Rough figures, taken from calculations and perturbed at random

With approximate r2SCAN, we obtain for Cd on the Zn site paired with a Zn vacancy in charge state -2 in ZnS (zinc-blende) a kinetic barrier to long-range diffusion (in all three dimensions) of 1.46 eV. With approximate r2SCAN, we obtain for N on O moving with a neighbouring V_O in the -1 charge state in polar orthorhombic HfO2 (remark: The program warned of excitonic_instability at the lowest form or on the highest hop, so an electronic state may not be the lowest; At the highest saddle the closed shell isn't the lowest electronic state; If the spin changes on the way, to 2 unpaired electrons, the barrier in HSE06 could be as low as 3.03 eV) a hopping barrier for long-range diffusion (along [0 0 1]) of 3.25 eV. With approximate r2SCAN, we obtain for Al on interstitial sites [+3] in CaF2 (fluorite-type) (remark: 2 of the search's elastic bands or relaxations gave no result, which could hide a lower path) a migration barrier (in all three dimensions) of 2.33 eV. With approximate HSE06, we obtain for C_O bound to a nearest-neighbour O vacancy, q = 0 in SnO2 [P42/mnm] (rutile, unpaired electrons: 2) (remark: At the lowest form or the saddle a carrier is only weakly bound, and spreads over much of the supercell) a diffusion barrier (along [0 0 1]) of 2.49 eV. With approximate HSE06, we obtain for Mn(i) in the +2 charge state in WS2 (bulk 2H, unpaired electrons: 5) an energy barrier for diffusion (excluding formation) (within the (0 0 1) plane) of 0.85 eV. With approximate r2SCAN, we obtain for indium migration by the interstitial mechanism in AlN [P63mc] (wurtzite, charge +3) (remark: r2SCAN's barrier changed by +0.38 eV from the smaller supercell to the larger, so it may not be converged in the cell's size; In r2SCAN a form with the displaced host atom further from the guest, or the host further rearranged, lies up to 0.3 eV below the lowest compact form) a long-range migration barrier (within the (0 0 1) plane) of 2.16 eV. Calculations on the Y_Ga–V_Ga complex in charge state -3 in zinc-blende GaP with approximate r2SCAN yield a migration barrier (in all three dimensions) of 2.45 eV. Calculations on Al(i) carrying total charge +3 in bixbyite Sc2O3 with approximate r2SCAN yield a kinetic barrier to long-range diffusion (in all three dimensions) of 1.86 eV. Calculations on Ni migration by the interstitial mechanism in ZrO2 [P21/c] (monoclinic, charge 0) with approximate r2SCAN yield a migration barrier (within the (1 0 0) plane) of 1.81 eV. Calculations on Pt in interstitial configuration in the 0 charge state in 4H-SiC with approximate HSE06 yield a migration barrier (within the (0 0 1) plane) of 0.88 eV. With approximate HSE06, we obtain for the W interstitial carrying total charge +6 in LiTaO3 (rhombohedral) (remark: In r2SCAN a form with the displaced host atom further from the guest, or the host further rearranged, lies up to 0.2 eV below the lowest compact form; In r2SCAN the search met a form with two or more host atoms on other elements' sites, 3.4 eV under the path's top; The lowest form's or the saddle's largest moves, in the smaller cell and then in HSE06, add up to over 0.8 Å, so HSE06's value is less sure) a rate-limiting migration barrier (in all three dimensions) of 4.51 eV. Calculations on diffusing Hf interstitials in charge state +2 in In0.5Ga0.5As, with In and Ga in alternate (001) planes (the real alloy is mostly random) with approximate HSE06 yield a migration barrier (within the (0 0 1) plane) of 1.01 eV. With approximate r2SCAN, we obtain for diffusing Cl interstitials with charge +1 in zircon, ZrSiO4 an activation energy for migration (along [0 0 1]) of 0.84 eV. Calculations on Cl(Se) diffusing via V(Se) in the +1 charge state in bulk 2H-WSe2 with approximate r2SCAN yield a diffusion barrier (within the (0 0 1) plane) of 3.46 eV. With approximate r2SCAN, we obtain for Nb(Co) diffusing via V(Co) in Co (hcp) a diffusion barrier (in all three dimensions) of 1.05 eV. Calculations on mobile interstitial Zn with charge 0 in hafnon, HfSiO4 with approximate r2SCAN yield a diffusion barrier (along [0 0 1]) of 0.79 eV. With approximate r2SCAN, we obtain for the +5 state of interstitially diffusing Ta in SrTiO3 (tetragonal) a migration energy (in all three dimensions) of 3.61 eV. Calculations on F interstitial in the -1 charge state in ZnO [P63mc] (wurtzite) with approximate HSE06 yield a migration barrier (within the (0 0 1) plane) of 0.9 eV. Calculations on substitutional C on the O sublattice diffusing with a O vacancy with charge -2 in quartz-type GeO2 with approximate r2SCAN yield a rate-limiting migration barrier (along [0 0 1]) of 2.95 eV.